Estimates from a network trained on simulations for real and hypothetical materials (not first-principles results):

According to ML-r2SCAN+rVV10, bilayer Bi2SeS2 (remark: this method failed a lab check) has a work of separation of 0.273 J/m².
At the ML-r2SCAN+rVV10 level, bilayer MoCa2S4 (remark: this method failed a lab check) shows a work of separation of 0.312 J/m².